Machine-learning estimates, not calculations

compound & symmetry & system & method & remark & result \\
\hline
wurtzite AlN & P63mc & C_N-N_i complex & ML-HSE06 & - & energy lowering upon pairing, C_N(-1) + N_i(-3) → C_N–N_i(-4) -1.2 eV \\
h-BN & P63/mmc & interstitial C atom adjacent to the Mg-on-B substitution & ML-estimated HSE06 & shallow levels aren't counted & transition level above valence band (+2/+1) 0.11 eV \\
wurtzite GaN & - & single Sn atom replacing Ga in the first coordination shell of interstitial Li & ML-estimated HSE06 & - & fixed-charge binding energy (q = +2) -0.45 eV \\
SiGe, ordered as zinc blende (the real alloy is random) & - & V_Si vacancy next to an extra, interstitial Be atom & ML-predicted HSE06 & - & binding energy of the pair in charge state 0 2.12 eV \\